Learned estimates of DFT results for possibly hypothetical materials (not simulated directly):

ML-r2SCAN+rVV10 predicts that amorphous Al0.79Zr0.21O0.193N0.941 (remark: a learned potential made the glass) has a formation energy per atom (E_form) of -1.72 eV atom⁻¹. ML-r2SCAN+rVV10 gives amorphous 68.8TiO2–25Ta2O5–6.2ZrO2 (mol%) (remark: a learned potential made the glass) a formation energy per atom (E_form) of -3.19 eV atom⁻¹. ML-r2SCAN+rVV10 predicts that amorphous Si48Al30B17P5 oxide (remark: a learned potential made the glass) has a formation energy per atom (E_form) of -2.91 eV atom⁻¹. ML-r2SCAN+rVV10 gives amorphous B65Al35 oxynitride with 50% N (remark: a learned potential made the glass) a formation energy per atom (E_form) of -1.85 eV atom⁻¹. ML-r2SCAN+rVV10 gives amorphous Ta52H48 (1.538 g/cm3) (remark: a learned potential made the glass) a formation energy per atom (E_form) of -0.09 eV atom⁻¹. ML-r2SCAN+rVV10 gives amorphous Ge21Sb9Se63Te7 (remark: a learned potential made the glass) a formation energy per atom (E_form) of -0.16 eV atom⁻¹. ML-r2SCAN+rVV10 gives amorphous In42La32Se26 (remark: a learned potential made the glass) a formation energy per atom (E_form) of -0.92 eV atom⁻¹. ML-r2SCAN+rVV10 gives amorphous Mo95H5 (2.375 g/cm3) (remark: a learned potential made the glass) a formation energy per atom (E_form) of 0.44 eV atom⁻¹. ML-r2SCAN predicts that amorphous Co62Hf12Ni13Fe13 (remark: a learned potential made the glass) has a formation energy per atom (E_form) of -0.02 eV atom⁻¹. ML-r2SCAN+rVV10 gives amorphous Zr0.89Al0.11O1.206N0.493 (remark: a learned potential made the glass) a formation energy per atom (E_form) of -3.00 eV atom⁻¹. ML-r2SCAN+rVV10 gives amorphous Ge44S42Te14 (remark: a learned potential made the glass) a formation energy per atom (E_form) of -0.13 eV atom⁻¹. ML-r2SCAN+rVV10 gives amorphous C73Fe27 at 2.815 g/cm³ (remark: a learned potential made the glass) a formation energy per atom (E_form) of 0.55 eV atom⁻¹.